Estimated by a model fitted to DFT

When a defect pair of substitutional F on the O site and substitutional Zr on the Zn site (FO–ZrZn) in InGaZnO4 in P2/m (atomically ordered alloy) is calculated with ML-DFT-HSE06, the binding energy (positive if they attract) (F_O(+1) + Zr_Zn(+2) + 2 e⁻ → F_O–Zr_Zn(+1)) is -0.66 eV.